Estimates from a network trained on simulations for real and hypothetical materials (not calculations).

CaMnAuGe2 in I-4m2, tetragonal by ML-r2SCAN → position of the reflectivity dip 659 nm
AlVFe4Ni2 in R-3m by ML-r2SCAN → position of the reflectivity dip 507 nm